Machine-learning estimates, not calculations

With surrogate r²SCAN+rVV10, we obtain for Cmmm Nb₅B₆(010)/I4/mcm Hf₂Si(101) a work of separation (WoS) of 4.34 J m-2.
With surrogate r²SCAN+rVV10, we obtain for F4̄3m BN(100)/P3̄m1 Pd₃P₂S₈(0001) a work of separation (WoS) of 0.52 J m-2.
Calculations on F4̄3m GaSb(110)/I4̄2m Cu₂HgSiTe₄(110) with surrogate r²SCAN+rVV10 yield a work of separation (WoS) of 0.71 J m-2.
With surrogate r²SCAN+rVV10, we obtain for P63/mmc MoTe2(0001) on Fm-3m ZrO2(111) a work of separation (WoS) of 0.47 J m-2.
With surrogate r²SCAN+rVV10, we obtain for I4̄2d CuBSe₂(101)/Pm3̄m SrTiO₃(110) a work of separation (WoS) of 0.96 J m-2.
Calculations on Pm3̄m YZn(111)/P6₃/mcm Y₅Si₃(0001) with surrogate r²SCAN+rVV10 yield a work of separation (WoS) of 2.58 J m-2.
With surrogate r²SCAN+rVV10, we obtain for Pmc2₁ AlGaN₂(010) [wurtzite (10-10)]/R3̄c IrF₃(101̄1) a work of separation (WoS) of 1.81 J m-2.
Calculations on I4/mmm NbGa₃(001)/R3̄c InF₃(0001) with surrogate r²SCAN+rVV10 (remark: this method failed a lab check: work of separation) yield a work of separation (WoS) of 1 J m-2.
Calculations on P6₃mc AlN(0001)A/P4₂/nmc ZrO₂(101) with surrogate r²SCAN+rVV10 yield a work of separation (WoS) of 2.62 J m-2.
With surrogate r²SCAN+rVV10, we obtain for Cmcm FeAl₆(111)/Fm3̄m Yb(111) a work of separation (WoS) of 2.1 J m-2.
Calculations on Fm-3m Al(110) on Pnma ScAlO3(100) with surrogate r²SCAN+rVV10 (remark: this method failed a lab check: work of separation) yield a work of separation (WoS) of 1.66 J m-2.
With surrogate r²SCAN+rVV10, we obtain for P2₁/c LaTaO₄(100)/Fm3̄m K₂Te(110) a work of separation (WoS) of 0.79 J m-2.
With surrogate r²SCAN+rVV10, we obtain for P6₃/mmc Mo₂GaC(0001)/P4̄m2 InGaP₂(112) [zincblende (110)] (remark: this method failed a lab check: work of separation) a work of separation (WoS) of 3.38 J m-2.
Calculations on Pnma Cr3C2(100) on Fm-3m Ag(100) with surrogate r²SCAN+rVV10 yield a work of separation (WoS) of 2.72 J m-2.
Calculations on Cmc2₁ MoP₂(111)/I4̄2d CuPN₂(100) with surrogate r²SCAN+rVV10 (remark: this method failed a lab check: work of separation) yield a work of separation (WoS) of 2 J m-2.
With surrogate r²SCAN+rVV10, we obtain for Mg(0001) on PbWO4(101) (scheelite structure) (remark: this method failed a lab check: a work of adhesion's change between two substrates) an interfacial cleavage energy of 0.55 J m-2.